Estimates, from a fitted model

Columns: ML-estimated heat conductivity [W/(m K)]; ML-estimated volume per atom [Å³]
Ag1 Gd1 Sn1 | 2.24 23.9
Sc₂O₂.₈Se₀.₂ | 6.7 12.25
CaS₀.₇Te₀.₃ | 5.3 25.7
As2 Co1 Li1 | 9.0 15.22
SmIr₁.₈₅Re₀.₁₅Si₂ | 15.4 16.48
Ba4 Mn3 S10 | 1.10 24.8
Ag9 Na1 Te5 | 0.216 24.0
Ge₀.₂₅Si₀.₇₅O₂ | 4.46 12.77
Li3LaSn2 | 1.80 22.2
Ag1 In2 Li1 Te4 | 1.29 32.1
LiMgS [F-43m] | 17.6 17.56
CuMn1.14Sn0.86S4 | 1.34 19.27
strontium tetrafluoroberyllate (SrBeF₄) | 2.91 12.63
Re4W3O20 | 34.2 13.38
potassium calcium trifluoride (KCaF₃) | 4.44 16.75
Er1 Rh4 Sb12 [Im3̄] | 3.55 23.6